According to ML-r2SCAN+rVV10, C₂₂H₁₈CdN₈O₈ in P1̄, No. 2 has a formation enthalpy of -0.2 eV/atom.
According to ML-DFT-r2SCAN, a (112̄0) slab of PdPb in P6₃/mmc, No. 194 has a γ_surf of 0.8 J m⁻².
At the ML-r2SCAN+rVV10 level, TlBiTeSe in R3̄m, No. 166 (remark: without LO-TO splitting) shows an ω_max(Γ) of 139 cm^-1.
According to ML-r2SCAN, quasi-harmonic to first order, Tm₃Al₅O₁₂ in Pm, No. 6 has a direction-averaged linear expansion coefficient α_L(300 K) computed with the r2SCAN functional of 6 ppm/°C.